ML estimates for known or invented materials (not calculations)

## In0.125Ga0.875As/In0.5Al0.25Ga0.25As on In0.25Al0.75As(001)
ML-HSE06+SOC results
remark: this method failed a lab check
band offset CBM(In₀.₅Al₀.₂₅Ga₀.₂₅As) − CBM(In₀.₁₂₅Ga₀.₈₇₅As): 0.07 eV

## Al₀.₃₇₅In₀.₆₂₅P–AlAs heterointerface on GaP(001)
ML-HSE06+SOC results
remark: this method failed a lab check
band offset CBM(AlAs) − CBM(In₀.₆₂₅Al₀.₃₇₅P): -0.11 eV

## In₀.₃₇₅Ga₀.₆₂₅As₀.₃₁₂₅P₀.₆₈₇₅–Hg₀.₃₁₂₅Zn₀.₆₈₇₅S₀.₆₈₇₅Se₀.₃₁₂₅ heterointerface on Si₀.₈₇₅Ge₀.₁₂₅(110)
ML-HSE06+SOC results
remark: this method failed a lab check
band offset CBM(Hg₀.₃₁₂₅Zn₀.₆₈₇₅S₀.₆₈₇₅Se₀.₃₁₂₅) − CBM(In₀.₃₇₅Ga₀.₆₂₅As₀.₃₁₂₅P₀.₆₈₇₅): -0.49 eV

## Ge₀.₇₅Si₀.₂₅–Al₀.₈₁₂₅Ga₀.₁₈₇₅As₀.₅P₀.₅ heterointerface on Ge(001)
ML-HSE06+SOC results
remark: this method failed a lab check
band offset CBM(Al₀.₈₁₂₅Ga₀.₁₈₇₅As₀.₅P₀.₅) − CBM(Si₀.₂₅Ge₀.₇₅): -0.13 eV

## Ge₀.₀₉₃₇₅Si₀.₉₀₆₂₅–Si heterointerface on Si₀.₂₅Ge₀.₇₅(001)
ML-HSE06+SOC results
remark: this method failed a lab check
band offset CBM(Si) − CBM(Si₀.₉₀₆₂₅Ge₀.₀₉₃₇₅): -0.07 eV

## Ge/In0.5Al0.5Sb on AlAs0.6Sb0.4(001)
ML-HSE06+SOC results
remark: this method failed a lab check
band offset CBM(In₀.₅Al₀.₅Sb) − CBM(Ge): 0.54 eV

## InAs–In₀.₇₅Al₀.₂₅As₀.₅₆₂₅Sb₀.₄₃₇₅ heterointerface on InP(001)
ML-HSE06+SOC results
remark: this method failed a lab check
band offset CBM(In₀.₇₅Al₀.₂₅As₀.₅₆₂₅Sb₀.₄₃₇₅) − CBM(InAs): 0.60 eV

## Al0.4375Ga0.5625As0.25P0.75/In0.25Ga0.75As0.625Sb0.375 on GaP0.5Sb0.5(001)
ML-HSE06+SOC results
remark: this method failed a lab check
band offset CBM(In₀.₂₅Ga₀.₇₅As₀.₆₂₅Sb₀.₃₇₅) − CBM(Al₀.₄₃₇₅Ga₀.₅₆₂₅As₀.₂₅P₀.₇₅): -0.14 eV

## AlSb₀.₇₅As₀.₂₅–In₀.₁₈₇₅Al₀.₈₁₂₅As₀.₃₇₅Sb₀.₆₂₅ heterointerface on InAs(001)
ML-HSE06+SOC results
remark: this method failed a lab check
band offset CBM(In₀.₁₈₇₅Al₀.₈₁₂₅As₀.₃₇₅Sb₀.₆₂₅) − CBM(AlAs₀.₂₅Sb₀.₇₅): 0.05 eV

## In0.6875Ga0.3125As0.875P0.125/In0.375Al0.625As on InP(110)
ML-HSE06+SOC results
remark: this method failed a lab check
band offset CBM(In₀.₃₇₅Al₀.₆₂₅As) − CBM(In₀.₆₈₇₅Ga₀.₃₁₂₅As₀.₈₇₅P₀.₁₂₅): 0.65 eV

## In0.125Al0.8125Ga0.0625As0.6875P0.3125/In0.125Ga0.875As0.8125P0.1875 on GaAs(001)
ML-HSE06+SOC results
remark: this method failed a lab check
band offset CBM(In₀.₁₂₅Ga₀.₈₇₅As₀.₈₁₂₅P₀.₁₈₇₅) − CBM(In₀.₁₂₅Al₀.₈₁₂₅Ga₀.₀₆₂₅As₀.₆₈₇₅P₀.₃₁₂₅): -0.14 eV

## Al0.375Ga0.625As0.9375P0.0625/Si0.96875Ge0.03125 on GaAs(001)
ML-HSE06+SOC results
remark: this method failed a lab check
band offset CBM(Si₀.₉₆₈₇₅Ge₀.₀₃₁₂₅) − CBM(Al₀.₃₇₅Ga₀.₆₂₅As₀.₉₃₇₅P₀.₀₆₂₅): -0.86 eV

## Al₀.₈₇₅In₀.₁₂₅N–Ga₀.₈₇₅Al₀.₁₂₅N heterointerface on AlN(0001)
ML-HSE06+SOC results
remark: this method failed a lab check
band offset CBM(Al₀.₁₂₅Ga₀.₈₇₅N) − CBM(In₀.₁₂₅Al₀.₈₇₅N): -0.42 eV

## AlP₀.₄₃₇₅As₀.₅₆₂₅–In₀.₆₈₇₅Ga₀.₃₁₂₅As₀.₀₆₂₅P₀.₉₃₇₅ heterointerface on InAs(001)
ML-HSE06+SOC results
remark: this method failed a lab check
band offset CBM(In₀.₆₈₇₅Ga₀.₃₁₂₅As₀.₀₆₂₅P₀.₉₃₇₅) − CBM(AlAs₀.₅₆₂₅P₀.₄₃₇₅): -0.15 eV

## Cd₀.₄₃₇₅Zn₀.₅₆₂₅Se–InAs heterointerface on InAs₀.₉₃₇₅P₀.₀₆₂₅(110)
ML-HSE06+SOC results
remark: this method failed a lab check
band offset CBM(InAs) − CBM(Zn₀.₅₆₂₅Cd₀.₄₃₇₅Se): -0.34 eV

## AlN/In0.375Al0.1875Ga0.4375N on ZnO(0001)
ML-HSE06+SOC results
remark: this method failed a lab check
band offset CBM(In₀.₃₇₅Al₀.₁₈₇₅Ga₀.₄₃₇₅N) − CBM(AlN): -1.58 eV